According to ML-r2SCAN meta-GGA, Mg3InN3 in P4/mmm has a static relative permittivity of 23.

According to ML-r²SCAN+rVV10, monoclinic LaSe2 in C2/m has an elastic shear modulus of 23 GPa.

According to ML-r²SCAN+rVV10 with HSE06 band edges, N on the Te site in rhombohedral MgGeTe2 in R-3m (in the growth that favours it most) (remark: further charges may be stable) has a formation energy with the Fermi level at midgap of 1.9 eV.

At the ML-r²SCAN+rVV10 with HSE06 band edges level, the monolayer Bi2Te3/Pb(111) interface (remark: this method failed a lab check) shows an electron injection barrier of -0.8 eV.

At the ML-r²SCAN+rVV10 level, the (0001) surface plane of rhombohedral Na2AgSbCl6 in R3 shows an ionization energy of 6.7 eV.

At the ML-DFT (PBEsol) level, the (10-14) surface plane of rhombohedral La2NS in R-3m shows an electron work function of 2.0 eV.

According to ML-r²SCAN with hybrid band edges, In0.7La0.3O1.5 on top of GaN (remark: a learned potential made the glass; this method failed a lab check) has an electron injection barrier of -0.8 eV.

At the ML model of a learned potential level, amorphous Ge27Ga18Se49Te6 shows a mass density of 4.7 g/cm3.

At the ML-r2SCAN meta-GGA level, a-SiO2/a-HfO2 (oxide layer: 50% Gd + 50% Sc, 3.6×10¹⁴ cations/cm²) (remark: a learned potential made the glass; this method failed a lab check; the HfO2 is largely crystalline) shows a threshold voltage shift of -0.30 V.

According to ML-r²SCAN+rVV10, the (100) surface plane of tetragonal Zn2SnSe4 in I-42m has a surface energy per unit area of 0.5 J/m2.

At the ML-r2SCAN meta-GGA level, a single tellurium impurity atom in γ-Ni shows a solution enthalpy referenced to the pure solute element of 0.7 eV.

According to ML-r2SCAN meta-GGA, monoclinic Sr5Nb3Ga3AgAu5 in P2_1/m has an ωp of 2.1 eV.

At the ML-r²SCAN+rVV10 with HSE06 band edges level, a Na(110) coating on Y2O3(110) shows an electron injection barrier of 1.4 eV.

According to ML-r²SCAN+rVV10 with HSE06 band edges, an O self-interstitial in monoclinic PtTiO3 in C2/m (remark: further charges may be stable) has a (+/0) charge transition level above the VBM of 0.6 eV.

At the ML-r2SCAN meta-GGA level, a-(ZnO)0.586(In2O3)0.274(MgO)0.14 (remark: a learned potential made the glass) shows a dielectric constant κ (static) of 14.

According to ML-r2SCAN meta-GGA, a-SiO2/a-HfO2 (oxide layer: 50% Ta + 50% Tm) (remark: a learned potential made the glass; this method failed a lab check; the HfO2 is largely crystalline) has a threshold voltage shift of -0.08 V.

At the ML-HSE06 hybrid DFT level, the (0001) surface plane of rhombohedral Sb2Te3 in R-3m (from the bulk band edges) shows an ionization energy of 4.8 eV.

At the ML-r2SCAN meta-GGA level, cubic ScAs in Fm-3m shows a resistivity ρ at 300 K of 18 μΩ cm.

At the ML-r²SCAN+rVV10 level, P3221 SiO2(10-10) on C2/m Zn2V2O7(021) (remark: this method failed a lab check) shows a work of separation of 2.7 J/m2.

According to ML-r2SCAN meta-GGA, the (010) surface of MoMn8Si2C9 in Cmcm has a surface energy per unit area of 1.6 J/m2.

According to ML-HSE06 hybrid DFT, a-Ge19As22Te17Se42 (remark: a learned potential made the glass) has a predicted electronic gap not counting tail states of 1.9 eV.

According to ML-r²SCAN+rVV10 with HSE06 band edges, BiI3(0001) [R-3] on an YScO3(001) [Pnma] substrate has a hole barrier from BiI3 into YScO3 of -0.4 eV.

At the ML-r²SCAN+rVV10 with HSE06 band edges level, InBO3(10-11) [R-3c] with an In(001) [I4/mmm] overlayer (remark: this method failed a lab check) shows an electron injection barrier of 1.1 eV.

At the ML model of a dielectric-dependent hybrid + spin-orbit coupling level, β-AlIn0.5Ga0.5O3/β-Al1.25In0.5Ga0.25O3 on β-Al0.25Ga1.75O3(001) (remark: this method failed a lab check) shows a hole barrier from β-AlIn0.5Ga0.5O3 into β-Al1.25In0.5Ga0.25O3 of 0.1 eV.